compound  space group  theory  remark  result
NaNb0.75Sb0.25O3/KNbO3, coherently strained to (001)-oriented KNbO3  -  an ML model of a dielectric-dependent hybrid+SOC  this method failed a lab check  conduction band offset ΔE_c (positive if lower in NaNb0.75Sb0.25O3) -0.34 eV
Si29.3Ba8.8O50.7N11.1 glass  -  ML-r2SCAN with HSE06's shift  a learned potential made the glass; this method failed a lab check  estimated optical band gap (Tauc) 5.44 eV
P4/mmm BaNb4O6(001) on P63mc GaN(0001)B, fit 4  -  ML-r2SCAN+rVV10 with HSE06 band edges  this method failed a lab check  φ_Bn 0.69 eV
Cs4LaAgSn2Te4Se4  P2/m  ML-r2SCAN+rVV10  -  formation energy -1.09 eV/atom
GaInLaNi2  P4/nmm, tetragonal  ML-r²SCAN  -  estimated energy band gap 0.00 eV
film of Cu3Se2 on AlN(10-10)  -  ML-r2SCAN with HSE06 band edges  this method failed a lab check  φ_Bn 3.12 eV
Nb(110)/TiO2-terminated BaTiO3(001) interface  -  ML-r2SCAN+rVV10 with HSE06 band edges  -  φ_Bn -0.05 eV
LaO6Tl3  Ia-3, cubic  ML-r²SCAN  -  r2SCAN high-frequency relative permittivity 5.99